Predictions of a model fitted to DFT for known or invented materials (not simulated directly).

At the ML-HSE level, the (01-1) face of Zn3Ta4O13 [P-1] (from the bulk band edges) shows a VBM depth below vacuum of 8.55 eV.

According to ML-r2SCAN+rVV10, a-B-H (22 at.% H, balance B, 1.854 g/cm3) (remark: a learned potential made the glass) has a formation energy E_f of 0.14 eV atom⁻¹.